In place of calculations or measurements, all entries below give a machine-learned model's estimate of what the named method would yield. Some random noise has been added.

Property: Eb (neutral defects, isolated defects minus complex); system: an Au-for-Cd substitution next to the F interstitial in CdTe; estimated HSE value: 0.6 eV.
For a system consisting of the Mo_Ga–B_Ga pair in wurtzite GaN (P6_3mc), the estimated HSE E_b (isolated defects minus complex) for neutral defects is 1.1 eV.
What does estimated HSE give for the binding energy E_b (neutral defects, positive = bound) of a complex of a missing tellurium atom and the zinc self-interstitial in zinc telluride (ZnTe) (F-43m, no. 216)? 2.4 eV.
We report the estimated HSE complex binding energy (positive = bound) for neutral defects for a nearest-neighbor S_{O}–V_{O} pair in ferroelectric orthorhombic hafnia as 0.7 eV.
With exchange and correlation described by estimated HSE, the pair binding energy (neutral pair from neutral constituents, > 0 is attractive) for Pd on Ti's site next to interstitial W in anatase TiO2 (I41/amd) is 6.3 eV.
The Eb for neutral pair from neutral constituents (energy cost of separating the pair) for the Cl_C-Zr_i complex in 4H-carborundum (P63mc, #186), according to estimated HSE, is 1.3 eV.
Density functional theory with estimated HSE puts the E<sub>b</sub> (neutral pair from neutral constituents, positive if bound) for Hf on Ga's site next to Nb on Ga's site in zinc-blende GaAs (F-43m) at 0.7 eV.
For the E_b (neutral pair from neutral constituents, positive if bound) of a vacancy–O defect pair (Vac_Te–Oᵢ) in cubic ZnTe, estimated HSE yields about 4.43 eV.
The estimated HSE number for the binding energy E<sub>b</sub> (positive if bound) for neutral defects of O at the As position adjacent to Sb at the As position (O<sub>As</sub>–Sb<sub>As</sub>) in zinc-blende aluminum arsenide is 0.8 eV.
[estimated HSE] The complex binding energy for neutral defects (positive = bound) for the Y–Ti complex (Y(Sc)–Ti(i)) in cubic Sc2O3 (Ia-3) is about 0.5 eV.
For La on B's site next to Ta on B's site in h-BN (P63/mmc), we find the estimated HSE pair binding energy (neutral pair from neutral constituents, isolated defects minus complex) to be 1.74 eV.
Applied to Nᵢ–P_As in CuAu-I ordered In₀.₅Ga₀.₅As (ordered alloy phase), estimated HSE gives the binding energy (neutral defects, energy cost of separating the pair) as about 1.1 eV.
Next is Sb substituting for Te complexed with Ti at an interstitial site (Sb_Te–Ti_i) in zinc-blende ZnTe, where estimated HSE puts the E_bind (energy cost of separating the pair) for neutral defects at about 2.4 eV.
The estimated HSE binding energy (isolated defects minus complex) for neutral pair from neutral constituents for a complex of a Sr-on-Si substitution and an interstitial N atom in 4H-SiC is 1.7 eV.
The estimated HSE result for the binding energy (positive if they attract) (between neutral defects) of the C–O complex (C_S–O_S) in 2H-MoS2 is 0.2 eV.
In estimated HSE, the binding energy (positive if they attract) (between neutral defects) associated with the B_i–F_i center in rutile titanium dioxide is about 3.57 eV.
What does estimated HSE give for the binding energy (positive if they attract) (between neutral defects) of interstitial Cu next to interstitial Pt in zinc-blende GaAs (F-43m)? about 0.4 eV.
